Machine-learning estimates for materials that may not exist.

When D03 Fe₃Si(111)/cubic BaF₂(111) is calculated with ML-r2SCAN+rVV10 with HSE06 band edges (remark: this method failed a lab check), the n-type SBH is 2.2 eV. We ran ML-r2SCAN+rVV10 with HSE06 band edges on fcc Cu(111)/hexagonal Nd₂O₃(0001) (remark: this method failed a lab check; 4f levels left out) and found that its n-type SBH is 2.0 eV. We ran ML-r2SCAN+rVV10 with HSE06 band edges on trigonal TiSe₂(0001)/cubic AgBr(111) (remark: this method failed a lab check) and found that its n-type SBH is 1.6 eV. When Pnma NiSi(111) on P-3m1 MgBr2(0001) is calculated with ML-r2SCAN+rVV10 with HSE06 band edges (remark: this method failed a lab check), the n-type SBH is 1.5 eV. When MAX-phase Ti₂GaN(0001)/cubic InP(110) is calculated with ML-r2SCAN+rVV10 with HSE06 band edges (remark: this method failed a lab check), the n-type SBH is 0.2 eV. When hexagonal AlB₂(101̄2)/tetragonal BAsO₄(100) is calculated with ML-r2SCAN+rVV10 with HSE06 band edges (remark: this method failed a lab check), the n-type SBH is 1.8 eV. When P6/mmm TiB2(0001) on Fm-3m HfO2(111) is calculated with ML-r2SCAN+rVV10 with HSE06 band edges (remark: this method failed a lab check), the n-type SBH is 1.2 eV. We ran ML-r2SCAN+rVV10 with HSE06 band edges on hexagonal Tb(0001)/hexagonal BaAgP(101̄0) (remark: this method failed a lab check; 4f levels left out) and found that its n-type SBH is 0.5 eV. We ran ML-r2SCAN+rVV10 with HSE06 band edges on rhombohedral Y₂C(0001)/6H SiC(101̄0) (remark: this method failed a lab check) and found that its n-type SBH is 1.7 eV. When P63/mmc Ta2GaC(0001) on P21/m ZrSe3(001) is calculated with ML-r2SCAN+rVV10 with HSE06 band edges (remark: this method failed a lab check), the n-type SBH is -0.1 eV. When P63/mmc Be(0001) on C2/c Y2GeO5(20-1) is calculated with ML-r2SCAN+rVV10 with HSE06 band edges (remark: this method failed a lab check), the n-type SBH is 1.6 eV. When fcc Au(100)/trigonal Se(101̄0) is calculated with ML-r2SCAN+rVV10 with HSE06 band edges (remark: this method failed a lab check), the n-type SBH is 0.7 eV. When hexagonal V₂AlC(0001)/cubic PbSe(100) is calculated with ML-r2SCAN+rVV10 with HSE06 band edges (remark: this method failed a lab check), the n-type SBH is 0.0 eV. We ran ML-r2SCAN+rVV10 with HSE06 band edges on fcc Au(100)/α-SrTa₂O₆(100) (remark: this method failed a lab check) and found that its n-type SBH is 1.0 eV. When Im-3m Fe(110) on I-42d CdSnP2(110) is calculated with ML-r2SCAN+rVV10 with HSE06 band edges (remark: this method failed a lab check), the n-type SBH is 0.1 eV. When cubic Mo₃Ge(100)/cubic PbSe(100) is calculated with ML-r2SCAN+rVV10 with HSE06 band edges (remark: this method failed a lab check), the n-type SBH is -0.1 eV.